Estimates from a network trained on simulations for possibly hypothetical materials (not calculations)

Compound, Space group, System, Method, Remark, Result
Ca5Ga2Sb6, Pbam, "(010) surface, from the bulk band edges", ML-r2SCAN+rVV10, -, ionization potential 3.32 eV
"NaTaO3–Ba0.5Pb0.5TiO3 heterointerface, pseudomorphic on K0.5Ag0.5NbO3(001)", -, -, an ML model of a dielectric-dependent hybrid+SOC, this method failed a lab check, band offset VBM(NaTaO3) − VBM(Ba0.5Pb0.5TiO3) -1.05 eV
TiS3 monolayer/Zr(0001) interface, -, -, ML-r2SCAN+rVV10, -, unrelaxed work of separation W_sep 6.73 J m⁻²
LiYO2, I41/amd, "(103) surface, from the bulk band edges", ML-r2SCAN, -, ionization potential 4.98 eV
trigonal FeAs2O6, "P-31m, No. 162", (21-30) facet, "ML-BEEF-vdW, on RPBE's structures", -, "ΔE_ads of S* (DFT, BEEF-vdW) 0.25 eV"
β-Al0.25In0.5Ga1.25O3/β-AlGaO3 on β-Al0.25In0.25Ga1.5O3(−201), -, -, an ML model of a dielectric-dependent hybrid+SOC, this method failed a lab check, band offset CBM(β-AlGaO3) − CBM(β-Al0.25In0.5Ga1.25O3) 0.77 eV
a-Si0.57Al0.36Ti0.07O1.82, -, -, ML-r2SCAN, a learned potential made the glass, energy of formation (E_form) -2.98 eV per atom
"a-ScHfOxNy (Sc:Hf = 59:41, O:N = 59:41)", -, -, ML-r2SCAN with HSE06's shift, a learned potential made the glass; this method failed a lab check, predicted Tauc bandgap Eg 3.41 eV
tetragonal Y4CoSn8, "P42/m, No. 84", -, ML-r2SCAN, -, plasma energy 3.04 eV
"crystalline Ir3Mo/a-HfO2 interface, with 2 interfacial O atoms per nm²", -, -, ML-r2SCAN, a learned potential made the glass, unrelaxed work of separation 2.43 J m⁻²
monoclinic Sc3IrC4, "C2/m, No. 12", (111) facet, ML-r2SCAN+rVV10, -, surface formation energy 1.88 J m⁻²
triclinic CrSi11O25, "P1, No. 1", -, "ML-HSE06, on the structure from r2SCAN", -, high-frequency dielectric constant (HSE06) 2.29
a-Al0.75Lu0.25O1.5, -, -, ML-r2SCAN+rVV10, a learned potential made the glass, formation energy relative to the pure elements -3.38 eV per atom
monoclinic Sb2O2ClF, "Pc, No. 7", (110) facet, ML-r2SCAN+rVV10, -, ionization potential 6.65 eV
a-Mn0.8Mg0.2O1.8/4H-SiC, -, -, ML-r2SCAN with hybrid band edges, a learned potential made the glass; this method failed a lab check, band offset CBM(Mn0.8Mg0.2O1.8) − CBM(4H-SiC) -0.32 eV
Cu solute in Ti at 500 K, -, -, ML-r2SCAN, -, grain boundary segregation free energy -0.40 eV
orthorhombic CaZnO2, "Pmc21, No. 26", "oxygen self-interstitial (O_i), under the most favorable growth conditions for the defect", ML-r2SCAN with HSE06 band edges, further charges may be stable, defect formation enthalpy with the Fermi energy at midgap 1.63 eV
a-P0.72Si0.23Ca0.05O2.31, -, -, ML-r2SCAN, a learned potential made the glass, static dielectric constant ε0 4.86
monoclinic calcium arsenate, "C2/c, No. 15", "neutral arsenic vacancy (V_As), As-rich conditions", ML-r2SCAN, -, defect formation energy 8.55 eV
a-MgSiO3/SiGe3, -, -, ML-r2SCAN with hybrid band edges, a learned potential made the glass; this method failed a lab check, band offset CBM(MgSiO3) − CBM(SiGe3) 3.13 eV
rhombohedral ScSbSe3, "R3m, No. 160", magnesium substituting for scandium (Mg_Sc), ML-DD-RSH-CAM, further charges may be stable, ε(0/1-) − Ev 0.00 eV
"GaP–AlAsP (P fraction 0.4375) heterointerface, pseudomorphic on AlAs0.8125P0.1875(001)", -, -, ML-HSE06+SOC, this method failed a lab check, band offset CBM(AlAs0.5625P0.4375) − CBM(GaP) -0.13 eV
trigonal PtSb2Te5, "P-3m1, No. 164", (10-10) facet, ML-RPBE, -, work function φ 4.45 eV
"Ti4P3/Si(110) stack, with interfacial Er", -, -, ML-r2SCAN with HSE06 band edges, this method failed a lab check; 4f levels left out, n-type Schottky barrier height 0.29 eV